V2As24O41(001) (P222) | ML-r2SCAN | E_vac − E_VBM: 5.91 eV